Surrogate-model predictions

When Fm-3m ScB12(100) on P-31c Ti3O(10-11) is calculated with ML-predicted r2SCAN+rVV10, the work of interfacial separation is 4.8 J m⁻².

When a film of trigonal MgBe$_2$N$_2$(0001) on rhombohedral Ga$_2$O$_3$(0001) is calculated with ML-predicted r2SCAN+rVV10, the work of interfacial separation is 2.5 J m⁻².

We ran ML-predicted r2SCAN+rVV10 on P63/m Nb3Se4(10-10) on P-6m2 WC(10-10) and found that its work of interfacial separation is 2 J m⁻².

We ran ML-predicted r2SCAN+rVV10 on a film of hexagonal Be(10$\bar{1}$1) on rhombohedral AgScO$_2$(01$\bar{1}$2) (remark: this method failed a lab check: work of separation) and found that its work of interfacial separation is 2 J m⁻².

When a film of cubic Ca(100) on cubic GaP(110) is calculated with ML-predicted r2SCAN+rVV10 (remark: this method failed a lab check: work of separation), the work of interfacial separation is 1.6 J m⁻².

We ran ML-predicted r2SCAN+rVV10 on a film of orthorhombic YSi(111) on cubic YP(100) and found that its work of interfacial separation is 1.2 J m⁻².

We ran ML-predicted r2SCAN+rVV10 on a film of rhombohedral Ni$_3$C(10$\bar{1}$4) on hexagonal BeO(10$\bar{1}$0) (remark: this method failed a lab check: work of separation) and found that its work of interfacial separation is 1.5 J m⁻².

We ran ML-predicted r2SCAN+rVV10 on a film of tetragonal MnIr(110) on β-MoTe$_2$(001) and found that its work of interfacial separation is 1.5 J m⁻².

We ran ML-predicted r2SCAN+rVV10 on Pmmn RuB2(001) on Fddd TiSi2(001) and found that its work of interfacial separation is 4 J m⁻².

We ran ML-predicted r2SCAN+rVV10 on a film of antifluorite Rh$_2$P(110) on α-Al(110) and found that its work of interfacial separation is 3.3 J m⁻².

We ran ML-predicted r2SCAN+rVV10 on Fm-3m Pt(111) on P42/nmc ZrO2(001) (remark: this method failed a lab check: work of separation) and found that its work of interfacial separation is 1.4 J m⁻².

We ran ML-predicted r2SCAN+rVV10 on a film of bcc Na(100) on tetragonal WO$_3$(001) (remark: this method failed a lab check: work of separation) and found that its work of interfacial separation is 2 J m⁻².